Cs4K2AlAs9 (P63/mmc) was studied in ML-r²SCAN+rVV10, where its me* equals 0.84 m_0.

Within ML-r²SCAN+rVV10, Pb3O2(SeO3) (Cmc21) is found to have a me* of 0.89 m_0.

Within ML-r2SCAN, KAlPaN3 (Cmcm) is found to have a me* of 4.8 m_0.

KYFeBr6 (C2) was studied in ML-r²SCAN+U+rVV10, where its me* equals 18.2 m_0.